Values estimated by a neural network for possibly hypothetical materials (not simulated directly)

Calculations on KHoSe2 (No. 166) with ML-r2SCAN and r2SCAN+rVV10 yield an electronic polarizability of 15.2 Å³ per formula unit.
With ML-r²SCAN, we obtain for Ag2Ru2O7 (No. 15) a magnetic energy difference ΔE = E_other − E_FM (lowest-energy other order) of -45 meV per magnetic atom.